# Values estimated by a neural network for known or invented materials (not simulated directly)

Calculations on Cs2Al4SnPoSe7 (P21/c) with ML-r2SCAN yield a shear modulus of 9.5 GPa.